Compound  Symmetry  System  Functional  Remark  Defect formation energy at mid-gap [eV]
trigonal calcium magnesium nitride  P3̄m1  Ag_Mg, under the most favorable growth conditions for the defect  ML-r2SCAN with HSE06 band edges  further charges may be stable  2.0
tetragonal Hf₂Y₂O₅S₂  I4/mmm  S_O, under the most favorable growth conditions for the defect  ML-r2SCAN with HSE06 band edges  further charges may be stable  1.3